Estimated by a model fitted to DFT

With ML-estimated r2SCAN, we obtain for migration of interstitial N in Nb (Im-3m) (bcc) a migration barrier of 1.29 eV.

Calculations on the nearest-neighbour pair of substitutional Au on the Si site and interstitial K in silicon with estimated HSE06 yield a pair binding energy for a Fermi level at the valence band's top of 0.11 eV.

With ML-predicted HSE06, we obtain for the interstitial Mo atom with charge +1 in C (diamond-cubic) a migration barrier of 3.35 eV.

With surrogate HSE06, we obtain for Cd on Ge's site next to interstitial O in zinc-blende SiGe (an ordered alloy) a defect-pair binding energy for Cd_Ge(-1) + O_i(0) → Cd_Ge–O_i(-1) of 0.28 eV.

Calculations on a Ca vacancy beside a S atom occupying a F site in CaF2 (Fm-3m) with ML-estimated HSE06 yield a reaction energy gain for S_F(-1) + v_Ca(-2) → S_F–v_Ca(-3) of -0.2 eV.

Calculations on a nearest-neighbor pair of a Te_Si substitution and boron on the silicon site in 3C-SiC with ML-estimated HSE06 yield a neutral complex dissociation energy of 2.88 eV.

Calculations on the Ta interstitial with charge +1 in hafnon, HfSiO4 with estimated r2SCAN yield an energy barrier for diffusion (excluding formation) of 0.62 eV.

With ML-estimated HSE06, we obtain for one Zn atom in place of a host Mg atom adjacent to the La_Mg substitutional defect in MgO (Fm-3m) (remark: shallow levels aren't counted) a location of ε(+2/+1) above the valence band edge of 0.56 eV.